Estimated by a model fitted to DFT

| Formula | Symmetry | Case | Method | Result |
|---|---|---|---|---|
| Hf0.5Zr0.5O2 in hafnia's polar orthorhombic form, with Hf and Zr in alternate (001) planes | - | Ag on Zr's site next to Sc on Zr's site | surrogate HSE06 | binding energy of the pair in charge state -2 0.21 eV |
| α-Al2O3 | R-3c | single Br atom replacing O and a single B atom replacing Al side by side | ML-HSE06 | complex binding energy, B_Al(+2) + Br_O(+1) → B_Al–Br_O(+3) 0.87 eV |
| BAs | F-43m | mobile interstitial Ta, q = +1, zinc-blende | surrogate r2SCAN | kinetic barrier to long-range diffusion 2.57 eV |
| rutile GeO2 | - | Ga substituting for Ge immediately neighbouring C on the O sublattice | surrogate HSE06 | pair binding energy at total charge -2 -0.7 eV |